Compound, Symmetry, Method, Predicted band gap [eV]
CrAu2ThS4, C2/c, ML-hybrid DFT (HSE06), 1.66
GaLi5F8, Cmmm, ML-DD-r2SCANH with spin-orbit coupling, 11.26
NaPO2F2, Pnma, ML-hybrid DFT (HSE06), 7.43
La2GeSe, C2/c, ML-hybrid DFT (HSE06), 0.00